# room-temperature ML-estimated bandgap for lithium silver telluride (LiAgTe) (Pnma)
value = '0.8 electron volts'
Ba$_{2}$La$_{0.08}$Y$_{0.92}$ReO$_{6}$    ML-estimated energy gap    1.02 eV
The ML-estimated elastic constant C33 of aluminum scandium nitride (Al$_{0.85}$Sc$_{0.15}$N) (room temperature) is 320 GPa.
A: strontium ytterbium tantalum oxide (SrYbTa$_{4}$O$_{7}$) has an ML-estimated volume per atom of 12.8 Å³.